{"compound": "SnThBr₆", "space_group": "P3̄1c", "method": "ML-r2SCAN+rVV10 and r2SCAN", "Fröhlich polaron coupling constant for holes": 3.3}